Calculated results with some random noise added

approximate HSE06 run on monoclinic hafnia (space group #14), interstitial Li (remark: some electrons of Li_i(-1) may be the host's own) finished: transition level ε(+1/-1) measured from the VBM = 5.58 eV
approximate HSE06 run on wurtzite gallium(III) nitride, N vacancy paired with an In dopant on a Ga site finished: transition level ε(+2/+1) measured from the VBM = 0.1 eV
approximate HSE06 run on baddeleyite (zirconium dioxide), Si dopant on a Zr site paired with a La dopant on a Zr site (remark: the host may rearrange around La_Zr–Si_Zr(+1)) finished: transition level ε(+1/0) measured from the VBM = 0.81 eV
approximate HSE06 run on w-aluminum nitride, Zn dopant on an Al site finished: acceptor ionization energy (0/-1) = 0.93 eV
approximate HSE06 run on 4H-SiC (space group P63mc), O on C's site next to O on C's site (remark: O_C–O_C(+4) may not be converged) finished: transition level ε(+4/+2) measured from the VBM = 1.16 eV
approximate HSE06 run on diamond cubic silicon, substitutional B impurity paired with a substitutional Au impurity (remark: at or just beyond a band edge in HSE06) finished: transition level ε(+2/+1) measured from the VBM = 0.9 eV
approximate HSE06 run on HfZrO4 (HZO) (space group #7), O interstitial paired with a W dopant on a Hf site, modeled as an ordered alloy finished: acceptor ionization energy (0/-1) = 3.5 eV
approximate HSE06 run on alpha-quartz silicon dioxide (space group #154), interstitial Li paired with a B dopant on a Si site (remark: the host may rearrange around B_Si–Li_i(-2); some electrons of B_Si–Li_i(-2) may be the host's own; B_Si–Li_i(-2) may not be converged) finished: transition level ε(0/-2) measured from the VBM = 7.09 eV